Estimated by a model fitted to DFT

At the estimated hybrid DFT (HSE06) level, an iron atom occupying a tin lattice site complexed with a manganese interstitial in rutile SnO2 (remark: shallow levels aren't counted) shows a (+/0) level relative to the valence band maximum of 2.78 eV.

According to ML-estimated hybrid DFT (HSE06), a gallium atom occupying an aluminum lattice site complexed with a lithium atom occupying an aluminum lattice site in α-Al2O3 (remark: shallow levels aren't counted) has a (+/0) level relative to the valence band maximum of 0.76 eV.

At the estimated DFT (r2SCAN) level, diffusion of the N_O-V_O complex in tetragonal SrTiO3 (3+ charge state) shows a migration barrier of 1.03 eV.

At the surrogate hybrid DFT (HSE06) level, a barium atom occupying a zirconium lattice site complexed with a titanium atom occupying a zirconium lattice site in baddeleyite (ZrO2) (remark: shallow levels aren't counted) shows a (2−/3−) level relative to the valence band maximum of 4.38 eV.

According to ML-estimated hybrid DFT (HSE06), boron at a substitutional site complexed with lutetium at a substitutional site in Si (remark: shallow levels aren't counted) has a (−/2−) level relative to the valence band maximum of 1.02 eV.

According to ML-estimated hybrid DFT (HSE06), a lanthanum atom occupying a silicon lattice site complexed with a nitrogen antisite on the silicon site in β-Si3N4 (space group P63/m) has a binding energy ((La_Si–N_Si)²⁺ formed from La_Si⁺ + N_Si⁺, positive if bound) of 1.8 eV.

At the surrogate hybrid DFT (HSE06) level, a fluorine atom occupying an arsenic lattice site complexed with a hydrogen interstitial in GaAs shows a binding energy (E_F at the CBM, positive if bound) of 1.4 eV.

At the ML-estimated hybrid DFT (HSE06) level, a rhenium atom occupying a hafnium lattice site complexed with a sodium interstitial in o-HfO2 (space group Pca21) (remark: shallow levels aren't counted) shows a (−/2−) level relative to the valence band maximum of 4.93 eV.

At the ML-predicted hybrid DFT (HSE06) level, a boron atom occupying a silicon lattice site complexed with a beryllium atom occupying a silicon lattice site in low quartz (SiO2) shows a binding energy ((B_Si–Be_Si)⁺ formed from B_Si⁰ + Be_Si⁺, positive if bound) of 1.58 eV.

At the ML-hybrid DFT (HSE06) level, a molybdenum atom occupying a carbon lattice site complexed with a nitrogen atom occupying a carbon lattice site in 4H-SiC (remark: shallow levels aren't counted) shows a (0/−) level relative to the valence band maximum of 3.09 eV.

At the surrogate DFT (r2SCAN) level, Zr migration by the interstitial mechanism in ZnS (space group F-43m) (zinc-blende, charge +4) shows a migration barrier of 1.88 eV.

According to ML-hybrid DFT (HSE06), a sulfur atom occupying an oxygen lattice site complexed with a selenium atom occupying an oxygen lattice site in HfSiO4 (space group I41/amd) (remark: shallow levels aren't counted) has a (2+/0) level relative to the valence band maximum of 2.16 eV.

At the ML-hybrid DFT (HSE06) level, Al on In's site next to O on P's site in zinc-blende InP (space group F-43m) shows a binding energy (E_F at midgap, positive if bound) of 0.28 eV.

According to estimated hybrid DFT (HSE06), a sodium atom occupying a lanthanum lattice site complexed with a tin atom occupying a lanthanum lattice site in rhombohedral perovskite LaAlO3 (remark: shallow levels aren't counted) has a (0/−) level relative to the valence band maximum of 0.52 eV.

At the ML-predicted hybrid DFT (HSE06) level, a germanium atom occupying an indium lattice site complexed with a phosphorus atom occupying an indium lattice site in bixbyite In2O3 (remark: shallow levels aren't counted) shows a (3+/+) level relative to the valence band maximum of 2.32 eV.

At the surrogate hybrid DFT (HSE06) level, a niobium atom occupying a zinc lattice site complexed with a zirconium atom occupying an indium lattice site in InGaZnO4 (space group P2/m) (an ordered alloy) (remark: shallow levels aren't counted) shows a (4+/3+) level relative to the valence band maximum of 1.95 eV.

According to estimated hybrid DFT (HSE06), Li on Hf's site next to Si on Zr's site in HfZrO4 (space group Pc) (an ordered alloy) (remark: shallow levels aren't counted) has a (−/3−) level relative to the valence band maximum of 1.76 eV.

According to ML-estimated hybrid DFT (HSE06), a nitrogen atom occupying an oxygen lattice site complexed with a manganese interstitial in cubic Y2O3 (space group Ia-3) has a binding energy (E_F at the CBM, positive if bound) of 0.04 eV.

At the ML-predicted hybrid DFT (HSE06) level, interstitial helium (He_i) diffusion in β-Ga2O3 (neutral charge state) shows a migration barrier of 0.53 eV.

According to ML-estimated hybrid DFT (HSE06), a selenium atom occupying a sulfur lattice site complexed with a silicon atom occupying a molybdenum lattice site in 2H-MoS2 (space group P63/mmc) (remark: shallow levels aren't counted) has a (−/2−) level relative to the valence band maximum of 0.81 eV.

At the ML-predicted hybrid DFT (HSE06) level, Fe on Ga's site next to Na on Ga's site in wurtzite GaN (space group P63mc) (remark: shallow levels aren't counted) shows a (+/0) level relative to the valence band maximum of 0.18 eV.

According to ML-hybrid DFT (HSE06), C on Ge's site next to N on O's site in rutile GeO2 (space group P42/mnm) (remark: shallow levels aren't counted) has a (0/−) level relative to the valence band maximum of 2.26 eV.

At the ML-estimated hybrid DFT (HSE06) level, a sulfur atom occupying a tellurium lattice site complexed with a chromium interstitial in ZnTe (remark: shallow levels aren't counted) shows a (2+/+) level relative to the valence band maximum of 0.18 eV.

According to ML-estimated hybrid DFT (HSE06), silver at a substitutional site complexed with selenium at a substitutional site in Ge has a binding energy (neutral pair from neutral constituents, positive if bound) of 2.63 eV.